Approximate values: calculated results with some random noise added.

According to approximate PBE0, the binding energy (positive if they attract) (Mg_Si(-2) + v_N(-1) → Mg_Si–v_N(-3)) for a vacancy–magnesium defect pair (V_N–Mg_Si) in beta-silicon nitride (P63/m) equals -0.21 eV.
Checked the approximate r2SCAN metastable transition level above valence band (-1/-2) for a nitrogen–calcium defect pair (N_O–Ca_Hf) in monoclinic hafnium oxide (P21/c) and got about 1.74 eV.
Checked the approximate r2SCAN upper bound on the migration barrier (within the (1 0 0) plane) for Ar migration by the interstitial mechanism in Al2O3 (C2/m, θ-phase, charge 0) and got 3.08 eV.
The electron barrier from the first layer into the second that approximate HSE06 with spin–orbit coupling assigns to an In0.625Al0.375Sb/InSb heterostructure, coherently strained to (001)-oriented In0.75Al0.25Sb is about -0.51 eV.
In approximate HSE06, the transition level below conduction band (+1/0) associated with F on O's site next to a vacancy of O in rutile GeO2 (P42/mnm) is about -0.03 eV.
In this work, the valence offset (film less substrate) for the rhombohedral AlF3 (10-14)/cubic AgSbF6 (110) heterointerface at the approximate r2SCAN+rVV10 with HSE06 band edges level is about -3.55 eV.
This section concerns Fe on Ga's site next to Li on Ga's site in β-Ga2O3 (C2/m), whose binding energy (positive if they attract) (between neutral defects) in approximate HSE06 is about 0.43 eV.
For silver-vacancy-assisted migration of silver-site rhenium in Ag (silver) (Fm-3m, fcc) (remark: The lowest form has the vacancy as far from the guest as the definition allows, so they may repel, and be kept together only by the definition), we find the approximate r2SCAN top of the highest hop in which the guest moves to be about 1.2 eV.
We report the approximate r2SCAN solute-vacancy binding energy (positive if they attract) for Pd migration by the vacancy mechanism in Cu (Fm-3m, fcc, on Cu's site, paired with a vacancy of Cu) as 0.0 eV.
The free energy of segregation to grain boundaries obtained with approximate r2SCAN for Rh in W at 500 K is about -1.8 eV.
For reference, the approximate r2SCAN+rVV10 work of separation for P4/mmm TiAlN2(001) [rock salt (100)] on P-6m2 WC(10-10) is 4.27 J/m².
